Provenance: each value below was estimated by a machine-learned model emulating the named method, and none was calculated or measured. Some random noise has been added.

The surrogate r2SCAN dopant segregation energy (positive if the dopant prefers the semiconductor interior to every interface site) for interstitial Li placed at the Mg-on-Si(111) interface (remark: an idealized interface) is about -0.08 eV.
Here the segregation energy per dopant atom for Ru at an interstitial site at the junction of YCu2 and Si(111) (remark: an idealized interface) is given by surrogate r2SCAN as -1.50 eV.
Applied to the S_Si substitutional defect at the plane of contact between ErAu (relaxed from COD 1510124) and Si(111) (remark: an idealized interface), surrogate r2SCAN gives the solute segregation energy (energy with the dopant at its preferred interface site less that with it in the semiconductor) as -2.4 eV.
If surrogate r2SCAN is used for the Sn_Ge substitutional defect at the junction of Hf2Si and Ge(001) (remark: an idealized interface), the resulting dopant segregation energy (positive if the dopant prefers the semiconductor interior to every interface site) is about -0.4 eV.
Using surrogate r2SCAN, we find that the segregation energy for one Fe atom in an interstitial position sitting between the YB2 (relaxed from COD 1510853) film and the Si(111) surface (remark: an idealized interface) is -1.81 eV.
If you need the segregation energy for the Ni3Sb/Si(111) heterointerface hosting interstitial Fe (remark: an idealized interface), surrogate r2SCAN gives -1.63 eV.
The surrogate r2SCAN number for the segregation energy per dopant atom of H at an interstitial site at the SiGe(110) face beneath a layer of VGe2 (remark: an idealized interface) is -1.24 eV.
For the segregation energy (energy change on moving the dopant from inside the semiconductor to its most stable interface site) for the V3Ge/Ge(110) interface with a single Zn interstitial (remark: an idealized interface), the surrogate r2SCAN value is about -1.9 eV.
We consider an interstitial Li atom at the Pt (fcc)/Ge(001) interface (remark: an idealized interface), for which the surrogate r2SCAN segregation energy (negative when the best interface site is more stable than a site inside the semiconductor) is -1.7 eV.
For substitutional Be on the Si site at the Al/Si(110) interface (remark: an idealized interface), the segregation energy (final minus initial energy as the dopant leaves the semiconductor interior for the best interface site) at the surrogate r2SCAN level of theory is about -2.1 eV.
For one Mo atom in an interstitial position at the interface of Si(111) with an overlayer of YGe (remark: an idealized interface), the segregation energy (energy change on moving the dopant from inside the semiconductor to its most stable interface site) at the surrogate r2SCAN level of theory is -0.97 eV.
[surrogate r2SCAN] The dopant segregation energy (best interface site relative to the semiconductor interior, negative if the interface is preferred) for an interface between Re (hcp) and Ge(001) containing a single Te atom replacing Ge (remark: an idealized interface) is about -1.9 eV.
Based on surrogate r2SCAN, the dopant segregation energy (positive if the dopant prefers the semiconductor interior to every interface site) for a single F interstitial located at the Si(001)/amorphous Al2Hf2O7 boundary (remark: an idealized interface; a learned potential made the glass) is estimated at -1.71 eV.
Turning to the Cr interstitial sitting between the Sr film and the Ge(001) surface (remark: an idealized interface), the surrogate r2SCAN dopant segregation energy (positive if the dopant prefers the semiconductor interior to every interface site) amounts to -3.47 eV.
If surrogate r2SCAN is used for the Ti interstitial at the plane of contact between Mo3Ge and Ge(111) (remark: an idealized interface), the resulting segregation energy (negative when the best interface site is more stable than a site inside the semiconductor) is -2.3 eV.
